Estimates, from a fitted model

The ML-estimated lattice parameter of Cd3Er (space group P63/mmc) at room temperature is 6.62 Å. The ML-estimated lattice parameter of TiAlNi (space group I4/mmm) at room temperature is 6.139 Å. The ML-estimated lattice parameter of SiSbAs (space group P4/nmm) at room temperature is 4.875 Å. The ML-estimated lattice parameter of BeSnP2 (space group I-42d) at room temperature is 5.726 Å.